Estimates, from a fitted model

Columns: ML-estimated band gap E_g [eV]; ML-estimated mean atomic volume [Å³ per atom]; ML-estimated total thermal conductivity [W/mK]; ML-estimated high-frequency dielectric constant; ML-estimated melting temperature [K]
BBr2, 4.63 28.6 2.8 3.33 377
Cu₀.₉Fe₀.₁O, 1.59 10.76 3.9 7.5 1278
GeKS₄Sm, 3.10 25.7 1.2 4.90 1271
B₆BrCs₃O₁₀, 6.37 15.16 1.6 2.50 1127
GaH₉C₃, 5.70 10.19 2.6 2.59 293
Mo3Te2I10Se7, 1.20 34.1 0.72 8.1 636
AlBaCl₆Na, 7.18 27.4 0.9 2.67 821
Ge₃O₆S₆Tm₄, 3.19 17.54 2.3 4.84 1479
BaLi₂O₂, 5.15 13.86 2.8 3.42 1635
Cs3CuTeSe9, 1.39 32.8 0.44 6.0 780
OsS₁.₅Se₀.₅, 1.71 15.51 14 13.9 1806
ZnIn4As4S, 0.76 26.4 5.0 10.3 1288
GeLi₂MnS₆Zn, 2.81 20.5 2.3 4.82 1110
Cu₄O₁₇S₅, 3.13 11.96 2.1 2.96 701
K8SnS6, 2.70 30.0 1.2 3.32 1089
Gd₁.₁₅Sc₀.₈₅Se₃, 1.18 24.3 1.2 8.7 1729